Values estimated by a neural network for real and hypothetical materials.

With ML-r2SCAN, we obtain for Ba12Mg3TaNi7 (space group P4/mmm) a B0 of 18.6 GPa.